These calculated values have been blurred a little, so none is exact

crystal  symmetry  case  functional  binding energy (positive if they attract) (F_O(+1) + In_Hf(-1) → F_O–In_Hf(0)) [eV]
monoclinic HfO2  P21/c  F on O's site next to In on Hf's site  approximate HSE06  0.82